1. β-Al1.5In0.5O3/β-Al0.5In0.25Ga1.25O3 on β-Al0.25In0.25Ga1.5O3(001): an ML model of a dielectric-dependent hybrid + spin-orbit coupling (remark: this method failed a lab check) valence band step from β-Al0.5In0.25Ga1.25O3 to β-Al1.5In0.5O3 -0.36 eV
2. GeWSiN4 (R3m), (11-20) face: ML-DFT (r2SCAN) OOH adsorption energy (r2SCAN) 2.15 eV
3. ZnGa2FeBiO7 (I-42m), (112) face: ML-DFT (r2SCAN) surface energy 1.05 J/m2
4. Ti4MnN3 (P63/mmc), neutral missing N atom, N-rich: ML-DFT (r2SCAN) E_form 3.39 eV